ML-r²SCAN predicts that MgAl11VRh4 [C2/c] has a plasma frequency of 2.35 eV. ML-r²SCAN predicts that LaHf2V6Ge3As4N4 [P3m1] has a plasma frequency of 2.28 eV. ML-r²SCAN gives Y4TiNi9Ge12 [C2] a plasma frequency of 2.58 eV. ML-r2SCAN, from the Fermi surface predicts that IrMo2 [P-3m1] has a mean plasma frequency of 6.78 eV. ML-r²SCAN gives Ba2Ir2Sn [C2/c] a plasma frequency of 1.79 eV. ML-r²SCAN gives Hf4Si3GeIr4 [C2/m] a plasma frequency of 2.78 eV. ML-r²SCAN predicts that Ge3Te5 [P-3m1] has a plasma frequency of 3.78 eV. ML-r2SCAN+rVV10 predicts that Cu2InSe3 [Cc] has a plasma frequency of 2.76 eV.